Machine-learning estimates, not calculations

Y substituting for Al next to Ti substituting for Al in θ-alumina in C2/m was studied in surrogate hybrid DFT (HSE06) (remark: shallow levels aren't counted), where its charge-state transition level (0/1-) referenced to the VBM equals 5.58 eV.
Interstitial H next to interstitial Li in monoclinic HfO2 in P21/c was studied in ML-hybrid DFT (HSE06) (remark: shallow levels aren't counted), where its charge-state transition level (2+/0) referenced to the VBM equals 3.71 eV.
Interstitial N next to In substituting for Zr in monoclinic zirconia in P2$_{1}$/c was studied in ML-hybrid DFT (HSE06) (remark: shallow levels aren't counted), where its charge-state transition level (2+/1+) referenced to the VBM equals 1.33 eV.